Estimates for ideal, clean interfaces

| Crystal | Method | Remark | Work of separation [J/m²] |
|---|---|---|---|
| MgSc2S4(110) (Fd-3m)/NaBr(110) (Fm-3m) junction | surrogate r2SCAN+rVV10 | - | 0.53 |
| Mo2N(101) (I41/amd)/Ni2Ge(001) (Pnma) junction | surrogate r2SCAN+rVV10 | - | 4.98 |
| Pm-3m SrMg(100) on C2/m AlNbO4(001) | surrogate r2SCAN+rVV10 | this method failed a lab check: work of separation | 0.97 |
| ZrC(110)/Cu(111) interface | surrogate r2SCAN+rVV10 | this method has passed no lab check, and failed one on pairs that react | 3.37 |